Estimates for ideal, clean interfaces

- BeO$_2$H$_2$ (001)/GeS (100): ML-predicted r²SCAN+rVV10 ideal work of separation 0.3 J/m²
- CoCr$_2$O$_4$ (100)/Li$_2$S (110): ML-predicted r²SCAN+rVV10 ideal work of separation 1.7 J/m²
- Co$_2$FeSi (111)/NaTmS$_2$ (0001): ML-predicted r²SCAN+rVV10 (remark: this method failed a lab check: work of separation) ideal work of separation 1 J/m²
- Fd-3m LiGa(111) on P6/mmm YSi2(10-11): ML-predicted r²SCAN+rVV10 ideal work of separation 1.2 J/m²